{"compound": "GaCuI₃Cl", "space_group": "P1", "method": "ML-r2SCAN+rVV10", "electron effective mass [m0]": 0.76}